Surrogate-model predictions

According to ML-estimated DFT-HSE06, a pair made of a Hf atom occupying a Ga lattice site and a Mn atom occupying a Ga lattice site in β-Ga₂O₃ (remark: shallow levels aren't counted) has a transition level above valence band (+1/0) of 2.35 eV. At the ML-estimated DFT-HSE06 level, a pair made of substitutional Au and substitutional Zn in diamond cubic Si (remark: shallow levels aren't counted) shows a transition level below conduction band (0/-1) of 0.76 eV. At the ML-estimated DFT-HSE06 level, a pair made of an Au atom occupying a C lattice site and a Cl interstitial in 3C-SiC (space group F4̄3m) shows a binding energy (positive if they attract) (Au_C(+1) + Cl_i(+1) → Au_C–Cl_i(+2)) of 0.56 eV. At the surrogate DFT-HSE06 level, Ti migration by the interstitial mechanism in HfO2 (space group Pca21) (polar orthorhombic, charge +1) shows a migration barrier of 2.8 eV. At the estimated DFT-HSE06 level, a pair made of a Si atom occupying an Al lattice site and a Si atom occupying an O lattice site in theta-Al₂O₃ shows a binding energy (positive if they attract) (between neutral defects) of 3.73 eV. According to ML-predicted DFT-HSE06, a pair made of a Cu interstitial and a Ga interstitial in wurtzite GaN (space group P6₃mc) has a binding energy (positive if they attract) (Cu_i(+1) + Ga_i(+1) → Cu_i–Ga_i(+2)) of 0.75 eV. At the estimated DFT-r2SCAN level, Sᵢ migration in wurtzite ZnO (-2 charge state) shows a migration barrier of 1 eV.